Machine-learning estimates for possibly hypothetical materials (not simulated directly).

ML-hybrid DFT (HSE06) gives La3Mg3Ag2As6 (#33) an estimated band-gap energy of 0.0 eV.
ML-hybrid DFT (HSE06) predicts that Mg3Cd3H12Pt2O12F4 (#12) has an estimated band-gap energy of 3.9 eV.